| Compound | Space group | Case | Theory | Remark | Result |
|---|---|---|---|---|---|
| orthorhombic Ag2SiS3 (100)/ferroelectric orthorhombic zirconia (100) heterointerface | - | - | ML-r2SCAN+rVV10 with HSE06 band edges | - | VBM of the film relative to the substrate 2.42 eV |
| Nb2Ni3Ge | P63/mmc | (11-20) surface | ML-r2SCAN | - | vacuum work function 4.50 eV |
| tetragonal Na2MgH4 | #142 | - | ML-r2SCAN | - | direction-averaged phonon thermal conductivity of the isotopically pure crystal at 300 K from the Boltzmann transport equation with r2SCAN 4.2 W/(m·K) |
| single-layer zirconium nitride chloride supported on molybdenum disilicide (110) | - | - | ML-r2SCAN+rVV10 with HSE06 band edges | this method failed a lab check | n-SBH 0.11 eV |
| tetragonal CaSiSb(001) | #129 | - | ML-r2SCAN | - | vacuum work function 4.58 eV |
| orthorhombic K3Al2(PO4)3 | #33 | - | ML-r2SCAN | - | formation energy -2.74 eV atom⁻¹ |
| monoclinic Zr2TiN4(111) | #10 | - | ML-r2SCAN | - | surface energy 1.17 J m-2 |
| tetragonal Zn12Se7SO36(001) | #141 | - | ML-r2SCAN+rVV10 | - | ionisation energy 7.43 eV |
| orthorhombic In3Ga11 | #71 | - | ML-r2SCAN | - | estimated bandgap 0.00 eV |
| YPt3 (100) on lead metaantimonate (10-12) | - | - | ML-r2SCAN+rVV10 with HSE06 band edges | this method failed a lab check | n-SBH 0.70 eV |
| amorphous Hf53Zr41Ti6 oxide | - | - | ML-r2SCAN with HSE06's shift | a learned potential made the glass; this method failed a lab check | estimated E_Tauc 4.65 eV |
| monoclinic CuZrI6·4H2O | #14 | neutral Cu-site vacancy (V(Cu)), Cu-rich | ML-r2SCAN+rVV10 | - | E_form 1.35 eV |
| monoclinic LiFe(VO4)(OH) | #6 | at 300 K | ML-r2SCAN | - | monoisotopic lattice thermal conductivity 5.4 W/(m·K) |
| triclinic Ca2La2O5 | #2 | - | ML-r2SCAN | - | modulus of elasticity in shear 45.2 GPa |
| antimony telluride (0001)/Rb2PtS2 (011) heterointerface, fit 2 | - | - | ML-r2SCAN+rVV10 with HSE06 band edges | - | VBM of the film relative to the substrate 0.02 eV |
| rhombohedral Mg2In8SnSe3S13 | #160 | - | ML-HSE06 | - | estimated bandgap 1.15 eV |
| amorphous Bi83Fe17 oxide | - | - | ML-r2SCAN with HSE06's shift | a learned potential made the glass; this method failed a lab check | estimated E_Tauc 3.04 eV |
| orthorhombic La2Al3 | #64 | - | ML-r2SCAN | - | estimated bandgap 0.00 eV |
| a-Ca-Si-O (cation ratio Ca:Si = 53:47) | - | - | ML-r2SCAN+rVV10 | a learned potential made the glass | mass density (ρ) 2.84 g/cc |
| amorphous germanium-tellurium-sulfur (5 at.% Ge, 61 at.% Te and 34 at.% S) | - | - | ML-r2SCAN+rVV10 | a learned potential made the glass | Young's modulus (Y) 17.8 GPa |
| rhombohedral lead zirconium oxide | #148 | - | ML-r2SCAN | - | K0 34.7 GPa |
| orthorhombic perovskite PrRuO3 | - | antisite Pr on the Ru sublattice | ML-HSE06 | further charges may be stable; 4f levels left out | (+/0) thermodynamic transition level above the valence band edge 0.34 eV |
| ErAu/germanium (100) Schottky junction | - | - | ML-r2SCAN with HSE06 band edges | this method failed a lab check; 4f levels left out | n-SBH 0.24 eV |
| a-Al-P-Sn-O (cation ratio Al:P:Sn = 39:34:27) | - | - | ML-r2SCAN+rVV10 | a learned potential made the glass | mass density (ρ) 3.78 g/cc |